Surrogate-model predictions

Li migration by the interstitial mechanism in ZnS in F-43m (zinc-blende, charge +1) was studied in ML-estimated hybrid DFT (HSE06), where its migration barrier equals 0.58 eV.